Task: estimate the ML-r2SCAN shifted to the HSE06 gap result for Li2BeGeO4 in I-4.
Answer: RI at 589 nm (along c) 1.70

Task: estimate the ML-r²SCAN result for Zr3Ti3Cu8Si8 in I4/m.
Answer: ρ 6.00 g/cm3

Task: estimate the ML-r2SCAN+rVV10 with HSE06 band edges result for fluorine on the sulfur site (FS) in Rb2S2 in P-62m (in the growth that favours it most) (remark: further charges may be stable).
Answer: defect formation energy at the valence band maximum (q = -1) 2.16 eV

Q: What does ML-r²SCAN give for Sc2In in I4/mmm?
A: The imaginary part of the dielectric constant at a wavelength of 633 nm is 17.1.

Q: What does ML-r2SCAN+SOC give for La2ScInS6 in R3?
A: The energy separation of the spin-split valence bands is 0.65 meV.

Task: estimate the ML-r²SCAN result for Ti2ZrNiGe2Al3 in Amm2.
Answer: energy of formation including the spin-orbit interaction -0.64 eV per atom

Task: estimate the ML-HSE06+SOC result for the Si1−xGex (x = 0.9375)/Si1−xGex (x = 0.84375) heterojunction (substrate: Si0.5625Ge0.4375(001)).
Answer: predicted energy gap of the second layer 0.75 eV

Q: What does ML-r2SCANh give for FeBe2P2 in P-3m1?
A: The average volume per atom is 12.2 Å³ per atom.